Neural-network predictions for known or invented materials:

Formula  Space group  Theory  Remark  Maximum zone-center phonon frequency (no LO-TO splitting) [cm⁻¹]
monoclinic Li2Ba3V2O7Cl4  C2/m  ML-r2SCAN  without LO-TO splitting  972
monoclinic strontium copper thorium sulfide SrCu2ThS4  C2/m  ML-HSE06+D3  without LO-TO splitting  345